According to ML-r²SCAN+rVV10, CdIn2GeP4 in Pmn21 has a bulk modulus of 73 GPa.